Crystal  Space group  Method  Bulk elastic modulus [GPa]
SrNi2Bi2  P21/m  ML-r²SCAN  69
CuFeIn2O5  P-6m2  ML-r2SCAN+U+rVV10  169
AgFeTiO4  I-4  ML-r2SCAN+U  63
Ca4Sb2S  I4/mmm  ML-r2SCAN+rVV10  45.1
cubic MgSc2S4  Fd-3m  ML-r²SCAN  76
LiZnSCl  R3m  ML-r2SCAN+D4  42.4
GeSb4Se7  P-3m1  ML-r²SCAN  29.2
hexagonal Zr3IrCa2Ga3  P-62m  ML-r²SCAN  85
monoclinic Ba5Cr5O13F  Cc  ML-r2SCAN+U  100
trigonal Na2BaTe2  P-3m1  ML-r²SCAN  24.1
triclinic YAgSO  P-1  ML-r²SCAN  84
cubic Ti3V2Zn2Pd8Pt3  F-43m  ML-r²SCAN  188
tetragonal LiP7  I4_1/acd  ML-r²SCAN  21.6
tetragonal Ca3SnS4  P4/mmm  ML-r2SCAN+rVV10  62
hexagonal K2LiPO4  P-6m2  ML-GGA-PBEsol  46.7
cubic PaFe2  Fd-3m  ML-r²SCAN  131
tetragonal Ca4RuSn  I4/mmm  ML-r²SCAN  36.1
NaCdO2  I-42d  ML-r²SCAN  59
LuSrMo2La8  P2/c  ML-r²SCAN  27.9
cubic KPr3O6  Ia-3  ML-r²SCAN  90
MoSi2ON3  Pnma  ML-r²SCAN  101
rhombohedral Ba2PtGa  R3m  ML-r²SCAN  17.6
cubic Ca8Y8TaTi7Zn8  F-43m  ML-r²SCAN  49.2
MgBe2Al2N4  P4/m  ML-r²SCAN  181
monoclinic In2Au3Si2  C2/m  ML-r²SCAN  84
tetragonal HfTi4Ru5  P4/mmm  ML-r²SCAN  226
orthorhombic NiCo3Te8  Amm2  ML-r2SCAN+rVV10  61
monoclinic Ga5As3Se3  Cm  ML-r2SCAN+rVV10  55
triclinic Mn2Ga2In2Te7Se  P1  ML-r2SCAN+rVV10  31.6
orthorhombic La3NiCu2  Cmcm  ML-r²SCAN  48.8
triclinic TlYIn2I6  P-1  ML-r2SCAN+rVV10  13.9
KNaTaWO6  P4bm  ML-r²SCAN  203